## CdMgP$_4$Si$_2$ in #82, In$_{Cd}$
ML-r2SCAN with HSE06 band edges results
remark: further charges may be stable
transition level ε(+1/0) measured from the VBM: 2.12 eV

## Na$_2$Se in #225, F$_{Se}$
ML-HSE06 hybrid DFT results
remark: further charges may be stable
transition level ε(+1/0) measured from the VBM: 2.62 eV